Estimates, from a fitted model

For each compound: ML-estimated volume per atom V₀ [Å^3]; ML-estimated melting point [K]; ML-estimated bulk modulus B [GPa]; ML-estimated highest optical mode frequency [cm⁻¹]; ML-estimated formation enthalpy [eV/atom]
Ti2Pr3S8I, 22.8, 1526, 57, 424, -1.90
Rb3Ge13, 25.2, 807, 46.9, 260, -0.12
ErSBr, 28.2, 1582, 26.2, 298, -2.29
MnTlPS3F3, 20.4, 785, 24.8, 736, -1.57
Cmce Rb3Ga3ClO2, 25.3, 858, 26.0, 576, -1.39
CoCsC4S4, 24.3, 781, 15.5, 1566, -0.11
Bi8SbReBr9, 33.3, 610, 20.9, 188, -0.48
Sr2Ga, 37.7, 969, 23.9, 143, -0.34
NiV4Br10O6, 24.0, 532, 15.0, 888, -1.37
PtNa2Sb, 22.3, 1058, 45.5, 222, -0.52
K2Ag4O3, 19.82, 984, 40.1, 535, -0.66
AgNbYNaO5, 13.23, 1537, 109, 762, -2.60
GdKSiS4, 24.7, 1363, 29.8, 536, -1.66
Y3Rb3P4S16, 25.8, 1153, 22.6, 584, -1.28
CdSi6H6BrClO3, 17.00, 639, 19.2, 2114, -0.74
GaBe2O3F, 9.58, 1781, 143, 1071, -2.91
NdGa3Cl12, 29.1, 482, 14.3, 411, -1.71
Sr4K7N45, 15.70, 681, 26.1, 2086, 0.00
MnCu(CoO2)4, 9.76, 1564, 180, 672, -1.39
P212121 H12PdC6Se3Cl2, 12.49, 388, 10.9, 2995, -0.09
Sm2Pt3Si5, 17.11, 1878, 157, 417, -0.98
ZrBiH5C6I4O2, 20.3, 693, 12.5, 3210, -0.47
HoTeF, 22.6, 1746, 57, 315, -2.82
Ba2Ni3Pd7O14, 12.38, 1537, 135, 639, -1.18
Si3PbClO2F4, 18.24, 616, 20.6, 1151, -2.46
CrSiH8Se1.6O2.4F6, 11.15, 491, 22.6, 2802, -1.67
EuW6S8, 18.79, 1821, 86, 430, -0.85
Bi5GaTe2BrCl13, 29.9, 604, 22.3, 327, -0.96
Ga6Cu10Ge2W9C3, 13.32, 1401, 180, 611, 0.03
Gd2S3O12, 13.70, 1110, 57, 1266, -2.39
Ga2SmGe2, 20.9, 1058, 75, 242, -0.50
P21/c LiSm2OsO6, 11.92, 1844, 131, 744, -2.72